MgBrCl (magnesium bromide chloride) [P21/m] / ML-r²SCAN+rVV10 / mh: 1.80 mₑ
Zn(0001) on CaF2(111) (fluorite structure) / ML-r²SCAN+rVV10 with HSE06 band edges / Schottky barrier to the conduction band: 3.68 eV